Machine-learning estimates, not calculations

ML-hybrid DFT (HSE06) run on θ-Al2O3 (C2/m, #12), hafnium-for-aluminum substitution next to a manganese-for-aluminum substitution (remark: shallow levels aren't counted) finished: (-1/-2) level's depth below the conduction band minimum = 0.33 eV